Approximate values from a learned model for possibly hypothetical materials (not simulated directly)

Compound  Symmetry  Method  Estimated electronic band gap [eV]
CuGa2AlTe4  I-42m  ML-HSEsol  0.91
Na3AgPdPbSe4  Pmn2_1  ML-HSE06  1.03
KLiZnO2  C2/m  ML-HSE06  3.92
FeCo2P3  Pnma  ML-HSE06  0.00
BaPb2CeAlTi3O12  C2/c  ML-HSE06  2.29
RbLa2InS4  I4/mmm  ML-DD-r2SCANH with spin-orbit coupling  1.34
Li2Ba2CuB4O10  C2/c  ML-HSE06  4.14
Na23In(CH2)12  Cm  ML-DD-r2SCANH with spin-orbit coupling  3.06
TiTaN3  C2/c  ML-GW (G0W0@r2SCAN)  1.73
Mg2SnS4  P4_122  ML-HSE06  2.46
K3LiTh2S6  C2/m  ML-HSE06  3.73
ZnF2·H2O  Cmcm  ML-HSE06  6.39
BaTi2O4  Pmmn  ML-HSE06  1.75
LiMgRhH6  F-43m  ML-HSE06  4.08
Cu3CaBi2O9  P-1  ML-HSE06  0.14
BaSr3SnSeS4  P1  ML-HSE06  2.40